- Al3Ge2O14SbSr3 (space group No. 150): ML-hybrid DFT (HSE06) ion-clamped dielectric constant 2.97
- Mo2Ni3O15TcTi2 (space group No. 2): ML-r²SCAN+U and HSE06 ion-clamped dielectric constant 5.42
- CoO14Se2Tb2Te2 (space group No. 2): ML-hybrid DFT (HSE06) ion-clamped dielectric constant 3.30
- C12H18N4O2 (space group No. 15): ML-hybrid DFT (HSE06) ion-clamped dielectric constant 2.68
- O4PbRu (space group No. 12): ML-B3LYP ion-clamped dielectric constant 9.1
- BiAlMoO6 (space group P212121): ML-r²SCAN+U and HSE06 ion-clamped dielectric constant 4.64
- Ba4Ca3Nb6O2Te13 (space group No. 4): ML-DFT (r2SCAN) high-frequency dielectric constant ε_∞ (r2SCAN) 10.3
- FrVBr3 (space group P63/mmc): ML-hybrid DFT (HSE06) ion-clamped dielectric constant 3.34